Neural-network predictions for materials that may not exist:

With ML-HSEsol, we obtain for Sn4K2SeI8 in I4/m a static dielectric constant of 23.5.
With ML-r²SCAN, we obtain for Ca2HfSi2 in P4/nmm a predicted band gap of 0.00 eV.
With ML-r²SCAN, we obtain for a (302)-oriented Al2GaV6 surface in P-1 a work function of 4.45 eV.
Calculations on a missing S atom (VS) in Zn2TeS in Pna21 with ML-DD-RSH-CAM (remark: further charges may be stable) yield a transition level above valence band (+1/0) of 1.36 eV.
With ML-HSE, we obtain for the (0001) facet of germanium dioxide (GeO2) in P3221 (from the bulk band edges) an ionization energy of 11.01 eV.
With ML-r2SCAN+rVV10, we obtain for BL AgI (remark: this method failed a lab check) a work of separation of 0.240 J/m².
With ML-r²SCAN, we obtain for TiPO4 in Pca21 a predicted band gap of 0.65 eV.
Calculations on WYN3 in Iba2 (at 300 K) with ML-r²SCAN yield an isotopically pure lattice thermal conductivity of 8.1 W/(m K).
Calculations on a-SiSrOxNy (Si:Sr = 72:28, O:N = 77:23) with ML-r²SCAN (remark: a learned potential made the glass) yield a formation energy of -2.57 eV/atom.
Calculations on Ni4Hf3Si4 in Immm with ML-r²SCAN yield a plasma frequency of 1.91 eV.
With ML-r²SCAN, we obtain for KTiLiC14As4 in P1 a formation energy of -0.20 eV per atom.
With ML-r2SCAN+rVV10, we obtain for Ir(111) on Ti2N(110) (anti-rutile structure) (remark: this method failed a lab check) a work of separation of 4.62 J/m².